Zn₂Ca in No. 191 was studied in ML-r²SCAN, where its formation energy per atom equals -0.3 eV per atom.
Within ML-r2SCAN+rVV10, Bi₅Tl₁₀Al₉Br₃₆ in No. 2 is found to have a formation energy per atom of -1.0 eV per atom.